Within ML-r2SCAN meta-GGA, Ca3La13Mg2Sn6Ru3 in I-4m2 is found to have a smallest principal plasma frequency of 1.08 eV.